1. Al2MgNPt2Ti2 (space group P-4m2, No. 115): ML-DFT-r2SCAN resistivity–mean free path product along the best axis 17.5 ×10⁻¹⁶ Ω m²
2. BaNi12Pd6 (space group R-3m, No. 166): ML-DFT-r2SCAN resistivity–mean free path product along the best axis 13.3 ×10⁻¹⁶ Ω m²
3. Ni3O5Sc2Zn10 (space group Pnma, No. 62): ML-DFT-r2SCAN resistivity–mean free path product along the best axis 15.8 ×10⁻¹⁶ Ω m²
4. Nb2S3Se3Te (space group C2/m, No. 12): ML-r2SCAN+rVV10 resistivity–mean free path product along the best axis 25.1 ×10⁻¹⁶ Ω m²
5. CrMgSe3Te8V5 (space group R3m, No. 160): ML-DFT-r2SCAN resistivity–mean free path product along the best axis 139 ×10⁻¹⁶ Ω m²
6. Al4LaLi2Pt3Y (space group Pmma, No. 51): ML-DFT-r2SCAN resistivity–mean free path product along the best axis 10.6 ×10⁻¹⁶ Ω m²
7. Ag4Al2Cu9Pt16 (space group P63/m, No. 176): ML-DFT-r2SCAN resistivity–mean free path product along the best axis 10.9 ×10⁻¹⁶ Ω m²
8. Al7Au2Sc3 (space group Cmmm, No. 65): ML-DFT-r2SCAN resistivity–mean free path product along the best axis 12.5 ×10⁻¹⁶ Ω m²
9. AgBi2Ga2 (space group R-3m, No. 166): ML-DFT-r2SCAN resistivity–mean free path product along the best axis 11.2 ×10⁻¹⁶ Ω m²
10. MgFe17Ge3 (space group P41): ML-DFT-r2SCAN resistivity–mean free path product along the best axis 14.9 ×10⁻¹⁶ Ω m²
11. S2Se (space group P-3m1, No. 164): ML-r2SCAN+rVV10 resistivity–mean free path product along the best axis 240 ×10⁻¹⁶ Ω m²
12. Ir10PtTcY4Zn (space group R-3m, No. 166): ML-r2SCAN+rVV10 resistivity–mean free path product along the best axis 16.7 ×10⁻¹⁶ Ω m²
13. Ga4Pd3Sr2 (space group Cmce, No. 64): ML-DFT-r2SCAN resistivity–mean free path product along the best axis 15.9 ×10⁻¹⁶ Ω m²
14. C2CuWZr4 (space group P-6m2, No. 187): ML-DFT-r2SCAN resistivity–mean free path product along the best axis 13.9 ×10⁻¹⁶ Ω m²
15. BiSc2 (space group I4/mmm, No. 139): ML-DFT-r2SCAN resistivity–mean free path product along the best axis 18.7 ×10⁻¹⁶ Ω m²
16. PdPt5Zr2 (space group Pbam): ML-DFT-r2SCAN resistivity–mean free path product along the best axis 56.1 ×10⁻¹⁶ Ω m²
17. FePt5 (space group Cmmm, No. 65): ML-DFT-r2SCAN resistivity–mean free path product along the best axis 8.3 ×10⁻¹⁶ Ω m²
18. Ca4NiRh (space group C2/c, No. 15): ML-DFT-r2SCAN resistivity–mean free path product along the best axis 21.2 ×10⁻¹⁶ Ω m²
19. AuBa3Ca4Pd5 (space group I4/mcm, No. 140): ML-DFT-r2SCAN resistivity–mean free path product along the best axis 31.1 ×10⁻¹⁶ Ω m²
20. Pt4Sb3Si2 (space group Cmce, No. 64): ML-DFT-r2SCAN resistivity–mean free path product along the best axis 17.5 ×10⁻¹⁶ Ω m²
21. C3Nb4S6Zr2 (space group R-3m, No. 166): ML-r2SCAN+rVV10 resistivity–mean free path product along the best axis 15.5 ×10⁻¹⁶ Ω m²
22. TiNbV (space group P4/nmm): ML-DFT-r2SCAN resistivity–mean free path product along the best axis 8.2 ×10⁻¹⁶ Ω m²
23. Cr6CuRh2Ta2 (space group R-3c, No. 167): ML-DFT-r2SCAN resistivity–mean free path product along the best axis 17.4 ×10⁻¹⁶ Ω m²
24. AlFeHf2 (space group P4/mmm, No. 123): ML-DFT-r2SCAN resistivity–mean free path product along the best axis 16.7 ×10⁻¹⁶ Ω m²
25. La3Au2Sn4 (space group C2/m): ML-DFT-r2SCAN resistivity–mean free path product along the best axis 24.9 ×10⁻¹⁶ Ω m²
26. SmFe2Ge2 (space group I4/mmm): ML-DFT-r2SCAN resistivity–mean free path product along the best axis 16.8 ×10⁻¹⁶ Ω m²
27. Ca2Ga5Ge5 (space group Immm): ML-DFT-r2SCAN resistivity–mean free path product along the best axis 14.1 ×10⁻¹⁶ Ω m²
28. Fe5Li13 (space group P4/mmm, No. 123): ML-DFT-r2SCAN resistivity–mean free path product along the best axis 22.4 ×10⁻¹⁶ Ω m²
29. NiSn2Zn (space group Pmmn, No. 59): ML-DFT-r2SCAN resistivity–mean free path product along the best axis 10.8 ×10⁻¹⁶ Ω m²
30. Ba2Au3Ca2 (space group Cmcm): ML-DFT-r2SCAN resistivity–mean free path product along the best axis 23.3 ×10⁻¹⁶ Ω m²
31. CuRh (space group R-3m, No. 166): ML-DFT-r2SCAN resistivity–mean free path product along the best axis 5.40 ×10⁻¹⁶ Ω m²
32. AgCu4Th8 (space group C2/m, No. 12): ML-DFT-r2SCAN resistivity–mean free path product along the best axis 16.7 ×10⁻¹⁶ Ω m²